Machine-learning estimates, not calculations

Compound & System & Method & Result \\
\hline
zinc-blende ZnS & interstitial Si atom in charge state +4 & ML-predicted r2SCAN & hopping barrier for long-range diffusion 1.85 eV \\
zinc-blende ZnTe & interstitial Al in the +3 charge state & surrogate HSE06 & migration barrier 1.1 eV \\